Rough figures, taken from calculations and perturbed at random.

As for Sc(0001) on Nb2C(01−12) (anti-CdI2 structure), the work of separation with approximate r2SCAN+rVV10 comes out at 3.7 J/m².
Method: approximate r2SCAN+rVV10; property: work of separation; structure: a cubic CdTe(110)/tetragonal SnO(001) stack; value: 0.34 J/m².
For the binding energy (positive if they attract) (Ag_Zn(-1) + H_i(+1) → Ag_Zn–H_i(0)) of the (Hᵢ + Ag_Zn) complex in zincite (ZnO), approximate PBE0 yields 1.65 eV.
For a C49 ZrSi₂(010)/hexagonal AlN(112̄0) stack (remark: this method failed a lab check: work of separation), we find the approximate r2SCAN+rVV10 work of separation to be 3.27 J/m².
Our approximate HSE06 with spin–orbit coupling estimate of the electron barrier from the first layer into the second for MgSe/ZnSe₁₋ₓTeₓ (x = 0.25) (substrate: InP(001)) is -0.4 eV.
This section concerns Mnᵢ migration in zircon-type ZrSiO₄ (I4₁/amd, net charge 0, unpaired electrons: 3), whose upper bound on the migration barrier (in all three dimensions) in approximate r²SCAN is 2.85 eV.
Modelling the tetragonal Sr₂TiO₄(001)/hexagonal Al₅C₃N(0001) heterointerface with approximate r2SCAN+rVV10 with HSE06 band edges, one finds that the conduction offset (film less substrate) is -1.27 eV.
We report the approximate HSE06 with spin–orbit coupling electron barrier from the first layer into the second for AlAs₁₋ₓSbₓ (x = 0.4375)/AlAs₁₋ₓSbₓ (x = 0.8125) (substrate: InAs(001)) as 0.37 eV.
With exchange and correlation described by approximate HSE, the binding energy (positive if they attract) (between neutral defects) for the (F_C + B_Si) complex in 4H-SiC is about 4.21 eV.
Within the approximate HSE approximation, the transition level below conduction band (0/-1) for C on B's site next to Si on B's site in h-BN (P63/mmc) takes the value 0.98 eV.
This section concerns a SiC(110) (F4̄3m)/cubic GaSb(110) stack, whose work of separation in approximate r2SCAN+rVV10 is 1.93 J/m².
With the approximate r²SCAN functional, the segregation energy (from the interior of Si0.25Ge0.75) for nitrogen replacing germanium or silicon at the interface between the Ge layer and the Si₀.₂₅Ge₀.₇₅(001) substrate (sheet concentration of 0.79×10¹⁴ atoms/cm²) (remark: another sort of site lies lower; the alloy is an ordered stand-in) works out to about 0.08 eV.
We report the approximate r²SCAN metastable transition level above valence band (0/-1) for the (Mg_Zr + Hf_Zr) complex in monoclinic ZrO₂ as 0.66 eV.
The upper bound on the migration barrier (in all three dimensions) obtained with approximate r²SCAN for Naᵢ migration in corundum Al₂O₃ (R3̄c, singly positive) is about 4.28 eV.
With exchange and correlation described by approximate HSE, the migration barrier (in all three dimensions) for Moᵢ migration in anatase TiO₂ (I4₁/amd, net charge +4) (remark: If the spin changes on the way, to 2 unpaired electrons, the barrier in r2SCAN could be as low as 1.45 eV; If the spin changes on the way, to 2 unpaired electrons, the barrier in HSE06 could be as low as 1.45 eV) is about 1.87 eV.
Using approximate r²SCAN, we find that the segregation energy (from the interior of Si0.5Ge0.5) for substitutional As on Ge or Si sites at the Si₀.₅Ge₀.₅/Ge(001) interface (sheet concentration of 0.78×10¹⁴ atoms/cm²) (remark: the alloy is an ordered stand-in) is about 0.02 eV.
